Values estimated by a neural network for possibly hypothetical materials (not simulated directly)

Crystal; Space group; Theory; νd
La2FeNbO7; Imma; ML-r2SCAN+U shifted to the HSE06 gap; 20.3
C4H8NiO7; P-1; ML-r2SCAN+U+rVV10 shifted to the HSE06 gap; 45.1
Hg3ZnCl8; R-3m; ML-r2SCAN+rVV10 shifted to the HSE06 gap; 26.0
AlNa2KO3; Pnma; ML-r2SCAN shifted to the HSE06 gap; 44.6
GaBiO3; P-6; ML-r2SCAN shifted to the HSE06 gap; 23.1
B15H13ClN2S; P-1; ML-r2SCAN+rVV10 shifted to the HSE06 gap; 25.0
PuAgCsF6; P-31c; ML-r2SCAN shifted to the HSE06 gap; 38.3
Cs2B6H6; Fm-3m; ML-r2SCAN shifted to the HSE06 gap; 30.7
C17H20BrN; P2_1; ML-r2SCAN+rVV10 shifted to the HSE06 gap; 27.3
C8H16Ag2O8Pt; P-1; ML-r2SCAN+rVV10 shifted to the HSE06 gap; 36.7
K2PdS2O8; P-1; ML-r2SCAN shifted to the HSE06 gap; 32.4
CaScCH; P63mc; ML-r2SCAN shifted to the HSE06 gap; 6.7